ML estimates for known or invented materials:

ML-r2SCAN run on orthorhombic ordered SrGa1.5Al2.5 in Ibam finished: Poisson's ratio = 0.242
ML-r2SCAN run on Mg2FeSnSe4 in P-42m finished: Poisson's ratio = 0.369
ML-r2SCAN run on Y2ZrSi2 in P4/mbm finished: Poisson's ratio = 0.214
ML-r2SCAN run on orthorhombic Y3Al4 in Cmcm finished: Poisson's ratio = 0.245
ML-r2SCAN run on orthorhombic Ti4Ni3Cu in Pmm2 finished: Poisson's ratio = 0.383
ML-r2SCAN run on monoclinic CaZnGe2O6 in C2/c finished: Poisson's ratio = 0.294
ML-r²SCAN+U run on cubic Ba2AuLuSe6 in Fm-3m finished: Poisson's ratio = 0.307
ML-r²SCAN+rVV10 run on monoclinic InGa2P3 in Cc finished: Poisson's ratio = 0.251